Estimates, from a fitted model

ML-estimated band gap E_g [eV]
KSm0.25Al0.75GeSe4, 2.33
CoRbS2O8, 2.87
Pd2RbO3, 1.08
Ga4Se3, 1.37
EuLiGeS0.04Se3.96, 1.58
SiBeAs2, 1.70
Ta2GaNO5, 2.93
PtGeS, 1.15
HgSr2TeO6 [No. 14], 2.99
Na0.8Ag0.2LaSe2, 2.44
Bi0.0384Hg0.0016Te0.06Pb0.98Se0.98, 0.22
Fe2S3, 0.82
BaCuO3Tb, 3.06
CoRb2SiO4, 3.64
CuZrCsO3, 3.00
Lu0.6Dy0.4VO4, 3.63
La0.8Y0.2FeTeO6, 2.35
WTl4Se4, 1.33
Ce0.92Y0.08O1.975 [No. 225], 3.17
Cu2Sn0.3Si0.7S3, 1.83
Sr2P2S3O15, 8.05
InNaRb2Cl6 [No. 225], 4.69
Na0.3Li0.7Br, 7.13
Ca0.05Ba0.95CuSeF, 2.98
MnBaLi3N3 [No. 148], 1.05
Ga3K3Si7Se20, 2.79
Ga1.89Cu0.11S2.95, 2.62
In0.94Ga0.06Ag1.75Sb5.75Se11, 0.97
CuGa0.56In0.44Se2, 1.30
LiMgSi0.01Bi0.99, 0.36
NaCu0.99Tl0.01HgGeSe4, 1.26
Al0.95Sc0.05AsO3, 4.77